Within ML-r2SCAN, V₂SnC (P6₃/mmc) (remark: without LO-TO splitting) is found to have a highest phonon wavenumber at q = 0 (without LO–TO splitting) of 663 cm^-1.
Chromium at the indium position (Cr_In) in InAl₃P₄ (P4̄3m) was studied in ML-HSE06 (remark: further charges may be stable), where its E(+/0) - E_VBM equals 0.4 eV.
Within ML-r2SCAN, Cd₂TiGeO₆ (P2₁/c) (at T = 300 K) is found to have a lattice thermal conductivity without isotope scattering of 4 W m⁻¹ K⁻¹.
CaScIrPt (P4mm) was studied in ML-r2SCAN, where its plasma frequency ωp equals 3.5 eV.
GeTe₂ (Pa3̄) was studied in ML-r2SCAN, where its estimated band gap equals 0.0 eV.
Within ML-r2SCAN, BaCa₃Si₂ (Pmc2₁) (remark: without LO-TO splitting) is found to have a highest phonon wavenumber at q = 0 (without LO–TO splitting) of 257 cm^-1.
Na₃TlCl₄ (Pmmm) was studied in ML-HSE06, where its estimated band gap equals 3.6 eV.
β-Al₀.₇₅In₀.₅Ga₀.₇₅O₃/β-AlIn₀.₅Ga₀.₅O₃, strained to β-Al₀.₂₅Ga₁.₇₅O₃ (010) was studied in an ML model of a dielectric-dependent hybrid+SOC (remark: this method failed a lab check), where its valence band discontinuity ΔEv (positive if higher in β-Al₀.₇₅In₀.₅Ga₀.₇₅O₃) equals 0.1 eV.